Calculated results with some random noise added

4H-SiC (P63mc), Ga on Si's site next to P on C's site by approximate HSE06 (remark: at or just beyond a band edge in HSE06) -> (+1/0) defect level above the top of the valence band -0.22 eV